Source of all values: a machine-learned model estimating the named method's output, not calculations or measurements. Some random noise has been added.

Property: binding energy Eb (neutral defects, > 0 is attractive); system: Cr on Si's site next to vanadium on Ge's site in zinc-blende SiGe (F-43m, an ordered alloy); ML-predicted HSE06 value: 2.8 eV.
If you need the segregation energy per atom (most stable interface position minus a position inside the semiconductor) for Al on the Si sublattice at the interface of HfMo2 on SiGe(001) (remark: an idealized interface), ML-predicted r²SCAN gives -0.6 eV.
Within ML-predicted r²SCAN, the work of separation after relaxation for the Pd(001)-on-SnO2(101) interface carrying H at 3.1 atoms per nm² (remark: not checked against measurements) comes to 1.5 J m⁻².
As for Te on the Ge sublattice at the interface that Ge(110) forms with CaGe (remark: an idealized interface), the solute segregation energy (energy with the dopant at its preferred interface site less that with it in the semiconductor) with ML-predicted r²SCAN comes out at -1.6 eV.
Applied to Mg on the Si sublattice at the plane of contact between LaNi3 and Si(111) (remark: an idealized interface), ML-predicted r²SCAN gives the minimum segregation energy (interface minus semiconductor interior, at the most favourable site) as -3.43 eV.
With the ML-predicted r2SCAN+rVV10 functional, the relaxed separation energy per unit area for Cd(0001) bonded to tetragonal zirconia-structured ZrO2(101) with Cl at a dose of 7.7e14 cm^-2 in between (remark: this method failed a lab check: a work of adhesion's change between two substrates) works out to 0.67 J m⁻².
Q: What is the ML-predicted r²SCAN work of separation (relaxed separated slabs minus the joined interface, per unit area, with the impurity on its preferred side) for α-cristobalite-structured SiO2(101) coated with Pd(111), with a sheet density of 1.1e15 F atoms per cm² at the boundary (remark: not checked against measurements)? A: 0.62 J m⁻².
Going by ML-predicted HSE06, the complex binding energy for neutral defects (energy released on pairing) for the Br–Co complex (Br_Ge–Co_i) in zinc-blende Si0.5Ge0.5 (F-43m, #216, an ordered alloy) should be about 2.12 eV.
The ML-predicted r²SCAN value of the bulk-to-interface segregation energy for an extra Cr atom between lattice sites at the buried interface of Ti3Au-covered Si(001) (remark: an idealized interface) is about -2.3 eV.
Going by ML-predicted HSE06, the trap binding energy (last interstitial only, all species neutral, positive if trapped) for Fe at an interstitial site trapped by the vacancy-dopant cluster Bi2V in diamond-cubic germanium should be 1.9 eV.
Evaluating the interfacial segregation energy (energy at the preferred interface site, taking the semiconductor interior as zero) for the NbCr2/Si(111) heterointerface hosting Zr at an interstitial site (remark: an idealized interface) with ML-predicted r²SCAN gives -2.7 eV.
ML-predicted HSE06 predicts the E$_{bind}$ (> 0 is attractive) for neutral defects for a vacancy of O next to interstitial Al in cubic Sc2O3 (Ia-3) to be 1.2 eV.
For the Sn(100)-on-Mo2N(101) interface carrying an amount of F equivalent to 1.25 ML (remark: not checked against measurements), the relaxed work of separation expected from ML-predicted r²SCAN is about 0.3 J m⁻².
We report the ML-predicted HSE06 binding energy (positive if they attract) (between neutral defects) for a fluorine–platinum defect pair (F_O–Pt_i) in baddeleyite (zirconium(IV) oxide) as 0.1 eV.
In the ML-predicted HSE06 description of the complex formed by substitutional Sn and substitutional Ba in cubic C (Fd-3m), the pairing energy (neutral pair from neutral constituents, isolated defects minus complex) is -0.3 eV.
When the Pt_{Ga}-O_{As} complex in zinc-blende gallium(III) arsenide (F-43m, #216) is treated with ML-predicted HSE06, the binding energy (positive if they attract) (between neutral defects) is 0.4 eV.
At the ML-predicted r²SCAN level, the bulk-to-interface segregation energy for the Ga_Si substitutional defect in the interfacial region of CoSi2/Si(111) (remark: an idealized interface) is -0.1 eV.
